Rough figures, taken from calculations and perturbed at random.

In the approximate r²SCAN description of migration of the nitrogen interstitial in magnesium oxide (-1 charge state), the migration barrier for 3D diffusion is about 1.22 eV.
Approximate r2SCAN (Ansatz, on VASP's structure) | the Sb impurity occupying Si site 1 in atomic plane 1 of an amorphous Ti$_{0.50}$(Si,Ge)0.50 contact to Si$_{0.5}$Ge$_{0.5}$ (sample 9, neighbouring atoms: 1 Ti, 2 Ge and 2 Si) | energy of segregation from the bulk | -0.59 eV
The value we adopt for the approximate r²SCAN Q (diffusion) of vacancy-assisted diffusion of substitutional tin on platinum sites in platinum is about 1.7 eV.
Going by approximate HSE, the trap level E$_{t}$ − E$_{v}$ (0/-2) for nitrogen replacing oxygen next to nitrogen replacing oxygen in hafnon (hafnium silicate) should be 3.46 eV.
In the case of fluorine replacing oxygen next to sulfur replacing oxygen in monoclinic gallium oxide, the complex binding energy for neutral pair from neutral constituents (positive means attraction) from approximate HSE is -0.02 eV.
With the approximate r²SCAN functional, the minimum energy found with respect to the nearest pair for charge -2 and defect–defect distance 3.23 Å for carbon replacing nitrogen next to cadmium replacing gallium in gallium nitride works out to about -0.56 eV.
Evaluating the complex binding energy for ($\mathrm{Al_{Si}}$-$\mathrm{Hf_{Si}}$)[0] from $\mathrm{Al_{Si}}$[0] + $\mathrm{Hf_{Si}}$[0] (positive means attraction) for aluminum replacing silicon next to hafnium replacing silicon in quartz (silica) (#154) with approximate HSE gives 0.2 eV.
Estimated minimum energy found with respect to the nearest pair for charge -1 and defect–defect distance 3.96 Å for Nb on W's site next to O on S's site in 2H-WS2 (P63/mmc) (approximate r²SCAN): 0.2 eV.
Method: approximate r²SCAN; property: migration barrier for 3D diffusion; structure: migration of the carbon interstitial in rhombohedral lithium tantalate (#161, -2 charge state) (remark: The lowest form's or the saddle's largest moves, in the smaller cell and then in HSE06, add up to over 0.8 Å, so HSE06's value is less sure); value: 0.96 eV.
Within approximate PBE0, the metastable trap level E$_{t}$ − E$_{v}$ (+7/+6) for N on O's site next to W on Hf's site in HfZrO4 (Pc, an ordered alloy) (remark: the host may rearrange around N_O–W_Hf(+7); N_O–W_Hf(+7) may not be converged; a level of N_O–W_Hf may be missing) comes to 0.87 eV.
At the approximate r2SCAN (Ansatz, on a learned potential's structure, mesh ang: 24) level, the segregation energy normalized by the number of defects for a Σ27(115) grain boundary in Ir, second form, with H for its tight atom is -0.5 eV.
